Machine-learning estimates, not calculations

Formula, Method, Remark, Result
film of Sr(111) on tetragonal zirconia-structured HfO2(101), ML-predicted r2SCAN+rVV10, this method failed a lab check: a work of adhesion's change between two substrates, interface separation energy 0.9 J/m²
cubic AuZn(100) on a marcasite-type OsSb2(101) substrate, ML-predicted r2SCAN+rVV10, this method failed a lab check: work of separation, work of separation per unit area 2.12 J/m²
fcc Ag(100) on an orthorhombic SrRuO3(010) substrate, ML-predicted r2SCAN+rVV10, -, work of separation per unit area 1.71 J/m²
P21/m TaSe3(001) on Fd-3m MgCu2(110), ML-predicted r2SCAN+rVV10, -, work of separation per unit area 1.64 J/m²
cubic TmAu(110) on a Heusler Co2MnSn(111) substrate, ML-predicted r2SCAN+rVV10, -, work of separation per unit area 3.33 J/m²
B2 TiRe(100) on an aragonite-type NdBO3(101) substrate, ML-predicted r2SCAN+rVV10, this method failed a lab check: work of separation, work of separation per unit area 1.49 J/m²
C2/c BiO2(100) on R-3 CaPdF6(01-12), ML-predicted r2SCAN+rVV10, -, work of separation per unit area 0.4 J/m²
Fm-3m PbSe(100) on R-3m Ca2AsI(10-14), ML-predicted r2SCAN+rVV10, -, work of separation per unit area 0.99 J/m²
film of Sb(0001) on IrO2(101), ML-predicted r2SCAN+rVV10, "this method has passed no lab check, and failed one on pairs that react", interface separation energy 1.05 J/m²
C2/m BiSe2(100) on P4/nmm PbClF(001), ML-predicted r2SCAN+rVV10, -, work of separation per unit area 0.24 J/m²
tetragonal Ta5Ge3(110) on a β-TeO3(01-12) substrate, ML-predicted r2SCAN+rVV10, this method failed a lab check: work of separation, work of separation per unit area 5.06 J/m²
tetragonal TaMoN(001) on a hexagonal Ta2GaC(0001) substrate, ML-predicted r2SCAN+rVV10, -, work of separation per unit area 3.05 J/m²
Pm-3m KTaO3(100) on Pnma SrZrO3(101), ML-predicted r2SCAN+rVV10, -, work of separation per unit area 1.24 J/m²
bcc W(111) on a cubic KCl(100) substrate, ML-predicted r2SCAN+rVV10, this method failed a lab check: work of separation, work of separation per unit area 0.53 J/m²
hexagonal YB2(10-11) on an orthorhombic HfSi(110) substrate, ML-predicted r2SCAN+rVV10, -, work of separation per unit area 2.67 J/m²
orthorhombic BiInO3(100) on a rhombohedral BaTiO3(11-20) substrate, ML-predicted r2SCAN+rVV10, -, work of separation per unit area 2.26 J/m²
Cmc21 Rb2S3(010) on I-4 ZnAl2Se4(100), ML-predicted r2SCAN+rVV10, -, work of separation per unit area 0.29 J/m²
tetragonal CuMnAs(100) on a hexagonal NdGa2(10-11) substrate, ML-predicted r2SCAN+rVV10, -, work of separation per unit area 2 J/m²
F-43m CdS(111)A on F-43m CuI(111)B, ML-predicted r2SCAN+rVV10, -, work of separation per unit area 0.9 J/m²
fluorite-type PrH2(111) on a cubic NaCl(100) substrate, ML-predicted r2SCAN+rVV10, this method failed a lab check: work of separation, work of separation per unit area 0.23 J/m²
P63/mmc Ti3Al(10-10) on P3121 GaPO4(10-10), ML-predicted r2SCAN+rVV10, this method failed a lab check: work of separation, work of separation per unit area 2.27 J/m²
film of Zr(0001) on α-silicon nitride-structured Si3N4(10−10), ML-predicted r2SCAN+rVV10, this method failed its lab check, interface separation energy 3.57 J/m²
hexagonal Pt2Ge(10-11) on a bcc W(111) substrate, ML-predicted r2SCAN+rVV10, -, work of separation per unit area 4.66 J/m²
fcc Al(111) on an orthorhombic Pd3S(001) substrate, ML-predicted r2SCAN+rVV10, -, work of separation per unit area 3.06 J/m²